Estimated by a model fitted to DFT

When Ba on Hf's site next to Cd on Hf's site in monoclinic HfO2 (P21/c) is calculated with estimated HSE06 hybrid DFT, the pairing energy (energy cost of separating the pair) for Ba_Hf⁻¹ + Cd_Hf⁻² ⇌ (Ba_Hf–Cd_Hf)⁻³ is 0.52 eV.

When Hf on Si's site next to interstitial H in 4H-SiC (P63mc) is calculated with surrogate HSE06 hybrid DFT, the pairing energy (energy cost of separating the pair) for Fermi energy at the valence band edge is 0.78 eV.

We ran estimated HSE06 hybrid DFT on a chlorine–tin defect pair (Cl_O–Sn_Al) in corundum (Al2O3) and found that its pairing energy (energy cost of separating the pair) for Cl_O⁻¹ + Sn_Al⁻¹ ⇌ (Cl_O–Sn_Al)⁻² is 1.06 eV.